Calculated results with some random noise added

- monoclinic ZrO2, Mg on Zr's site next to Sr on Zr's site: approximate HSE06 (remark: the host may rearrange around Mg_Zr–Sr_Zr(0); the host may rearrange around Mg_Zr(+2); the host may rearrange around Sr_Zr(+2)) binding energy (Fermi level at the host's own trapped hole's level) 0.2 eV
- bixbyite In2O3, In-site Ca with an adjacent In vacancy carrying total charge -4: approximate HSE06 (remark: The guest and the vacancy have formal charges of one sign, so they may repel, and be kept together only by the definition) migration enthalpy (in all three dimensions) 2.07 eV
- 2H-AlN, boron substituting for aluminum paired with silicon at an aluminum site: approximate HSE06 binding energy of the pair in charge state +1 0.11 eV
- crystalline InGaZnO4, with Ga and Zn ordered in rows, F_O-W_In complex: approximate HSE06 binding energy (positive if they attract) (between neutral defects) 0.04 eV
- cubic BN, Si atom occupying a B site next to Si substituting for B: approximate HSE06 binding energy (positive if they attract) (between neutral defects) 2.03 eV
- zinc-blende InP [F-43m], substitutional Sn on the In site and the Zn_In substitutional defect side by side: approximate HSE06 Fermi-level-dependent binding energy at mid-gap 0.51 eV
- Hf0.5Zr0.5O2 in hafnia's polar orthorhombic form, with Hf and Zr in alternate (001) planes, F on O's site next to Y on Hf's site: approximate HSE06 complex binding energy, F_O(+1) + Y_Hf(0) → F_O–Y_Hf(+1) 0.12 eV
- diamond, Al on C's site next to O on C's site: approximate HSE06 association energy for Al_C(0) + O_C(+1) → Al_C–O_C(+1) 4.53 eV
- α-Al2O3, Ca on Al's site next to Hf on Al's site: approximate HSE06 transition level below conduction band (0/-1) 1.56 eV
- 4H-SiC, 1NN complex of F substituting for C with Ga at a site normally held by Si: approximate HSE06 association energy for F_C(+3) + Ga_Si(-1) → F_C–Ga_Si(+2) 2.72 eV
- wurtzite ZnO [P63mc], Al on Zn's site next to a vacancy of Zn: approximate HSE06 binding energy (positive if they attract) (Fermi level at the conduction band's bottom) 1.23 eV
- β-Ga2O3 [C2/m], F in place of one O atom paired with substitutional N on the O sublattice: approximate HSE06 ε(+1/0) − E_V 2.1 eV
- tetragonal SrTiO3 [I4/mcm], first-neighbour pair formed by one Na atom in place of a host Sr atom and one Al atom in place of a host Ti atom: approximate HSE06 (remark: sensitive to the host's soft mode; the perfect host can distort, which the reference lacks; the host may rearrange around Al_Ti–Na_Sr(0)) charge-neutral pair binding energy 0.85 eV
- wurtzite GaN, B_Ga substitution paired with Li replacing a Ga atom: approximate HSE06 (remark: the host may rearrange around B_Ga–Li_Ga(+2); the host may rearrange around B_Ga–Li_Ga(+1)) thermodynamic charge transition level (+2/+1) from the valence band 0.03 eV
- zinc-blende GaAs, Sc_Ga-V_Ga pair [-3]: approximate HSE06 migration barrier (in all three dimensions) 1.9 eV
- 2H-MoS2 [P63/mmc], Mo vacancy next to an extra, interstitial H atom: approximate HSE06 energy released by the reaction v_Mo(-2) + H_i(0) → v_Mo–H_i(-2) 2.16 eV
- α-quartz SiO2, F_i-F_i complex: approximate HSE06 (remark: the host may rearrange around F_i–F_i(0); F_i can rearrange into a lower defect) binding energy of the neutral pair 1.84 eV
- fluorite CaF2, nearest-neighbor pair of interstitial H and substitutional Y on the Ca sublattice: approximate HSE06 (remark: Y_Ca–H_i(+2) is lower with its parts further apart) energy gain upon Y_Ca(+1) + H_i(+1) → Y_Ca–H_i(+2) -0.41 eV
- β-Si3N4, single B atom replacing Si as a nearest neighbour of substitutional O on the N site: approximate HSE06 equilibrium binding energy at mid-gap 1.94 eV
- YOF [R-3m], migration of interstitial Li, rhombohedral, charge +1: approximate HSE06 (remark: The lowest form's or the saddle's largest moves, in the smaller cell and then in HSE06, add up to over 0.8 Å, so HSE06's value is less sure) migration barrier (within the (0 0 1) plane) 1.78 eV
- monoclinic HfO2, S_O-V_Hf complex: approximate HSE06 (remark: S_O–v_Hf can rearrange into a lower defect) -2/-4 thermodynamic level (from VBM) 3.3 eV
- 2H-WS2, Cl_S-Mo_W complex: approximate HSE06 binding energy (positive if they attract) (between neutral defects) 0.86 eV
- diamond cubic Si [Fd-3m], complex of a Te_Si substitution and a V_Si vacancy: approximate HSE06 (remark: at or just beyond a band edge in HSE06) CBM-referenced depth of ε(+2/+1) 1.36 eV
- bromellite (BeO), O vacancy and Li substituting for Be on neighbouring sites: approximate HSE06 fixed-charge binding energy for Li_Be(-1) + v_O(+1) → Li_Be–v_O(0) 0.86 eV